rhombohedral Au₂Fe₇Ca₃ (space group No. 166) by ML-r²SCAN -> DOS at the Fermi level 0.659 per eV per atom
orthorhombic InAgZrTi (space group No. 47) by ML-r²SCAN -> DOS at the Fermi level 0.561 per eV per atom
monoclinic Sc₂RhLa₆ (space group No. 14) by ML-r²SCAN -> DOS at the Fermi level 1.11 per eV per atom
BeZnP (space group C2/m) by ML-r2SCAN+rVV10 -> DOS at the Fermi level 0.0428 per eV per atom